Estimates, from a fitted model

The ML-estimated longitudinal sound velocity of Ba₀.₉₂Ni₄Sb₀.₆₅Sn₁₁.₃₅ is 3.95 km/s (room temperature).